# Neural-network predictions

Calculations on the (100) face of SnHfO4 (space group I41md) with ML-r²SCAN yield a surface energy of 1.33 J/m2.
Calculations on an In0.625Al0.375P/MgS0.25Se0.5625Te0.1875 heterostructure (substrate: GaAs(001)) with ML-HSE06 + SOC (remark: this method failed a lab check) yield a hole barrier from the first layer into the second of 0.55 eV.